# ML estimates for possibly hypothetical materials

monolayer ZrS3 on VTe2
functional: ML-r²SCAN+rVV10
W_ad (unrelaxed): 0.3 J/m^2

PtTe₂ monolayer/NiSi₂ (111)
functional: ML-r²SCAN+rVV10
W_ad (unrelaxed): 0.8 J/m^2